Crystal	Symmetry	Case	Method	Unrelaxed E_form [eV]
molybdenum digermanide (MoGe2)	P6_222	neutral point defect Va_Mo, Mo-rich growth conditions	ML-DFT-r2SCAN	2.01